formula	space group	theory	interband imaginary permittivity ε″ at 2 eV
Al₄La	Imma	ML-r2SCAN meta-GGA	31.5
CaGaRh	P4/nmm	ML-r2SCAN meta-GGA	16.9
PtRhYCa	P4mm	ML-r2SCAN meta-GGA	10.8
LaPd4Al	Cmmm	ML-r2SCAN meta-GGA	16.8
LaYP2	R-3m	ML-r2SCAN meta-GGA	8.9
Bi₂Pd₃Mg₂	R3m	ML-r2SCAN meta-GGA	11.6
Rh₂RuHf₃	P4/mmm	ML-r2SCAN meta-GGA	11.4
BiAu₂Ca₂	Immm	ML-r2SCAN+rVV10	19.7
Ru₂Co₁₁V₅Al₈Nb₂	I4/mmm	ML-r2SCAN meta-GGA	27.3
NiAu₂Se₄	Cmmm	ML-r2SCAN meta-GGA	14.8
RhPtYb₆Sr₂	Fm3̄m	ML-r2SCAN meta-GGA	13.4
Ag₃Mn₃Ta₆Hf₂	C2/m	ML-r2SCAN meta-GGA	24.8
Sc₁₂La₄Sr	Im3̄	ML-r2SCAN+rVV10	18.4
NiGeAs	Pmn2₁	ML-r2SCAN meta-GGA	28.7
BiCo₄Sr₂As₃	P4̄m2	ML-r2SCAN meta-GGA	12.5
Rh₂In₉MgHoLi₂	P6̄	ML-r2SCAN meta-GGA	24.7
Co₃Pr₅La₁₀Ge₆	C2/m	ML-r2SCAN meta-GGA	20.0
Zn₃IrCo₂Zr₃	P6̄2m	ML-r2SCAN meta-GGA	22.0
PaZr₃Se₂	Fm3̄m	ML-r2SCAN+rVV10	19.9
Ga₂Zn₉Sr₃	Immm	ML-r2SCAN meta-GGA	21.2
OZnBi	I4/mmm	ML-r2SCAN meta-GGA	7.9
CaBaP	P4/nmm	ML-r2SCAN+rVV10	3.03
Y3GeTe2	C2/c	ML-r2SCAN+rVV10	8.5
MgY₆Te₈	Pm	ML-r2SCAN+rVV10	2.22
GeLaNi₂	P4/mmm	ML-r2SCAN meta-GGA	16.8
Sr₂H₂SnAl	Ibam	ML-r2SCAN meta-GGA	10.9
Rh2SbAs	P21/m	ML-r2SCAN meta-GGA	20.3
Fe₂ZrSc₅	I4/mmm	ML-r2SCAN meta-GGA	17.1
Ra₃ZnSc₂	P3̄	ML-r2SCAN meta-GGA	12.2
CuTi₄Si₃	Pmm2	ML-r2SCAN meta-GGA	17.8
Mn4MgGeC2	P-6m2	ML-r2SCAN meta-GGA	22.3
Pd5MgAg4	P4/mmm	ML-r2SCAN meta-GGA	13.7